Crystal; Theory; Remark; Predicted Tauc band gap [eV]
a-Sb₅₀Te₂₆Se₂₄ (at.%); ML-r²SCAN with HSE06's shift; "a learned potential made the glass; this method failed a lab check"; 0.6
a-(TeO₂)₀.₃₅₄(ZrO₂)₀.₃₄₃(Al₂O₃)₀.₁₀₅(HfO₂)₀.₁₉₉; ML-r²SCAN with HSE06's shift; "a learned potential made the glass; this method failed a lab check"; 4.1
amorphous S49Y35P16 oxide; ML-r²SCAN with HSE06's shift; "a learned potential made the glass; this method failed a lab check"; 6.7
amorphous Si62La21B17 oxynitride with 14% N; ML-r²SCAN with HSE06's shift; "a learned potential made the glass; this method failed a lab check"; 5.6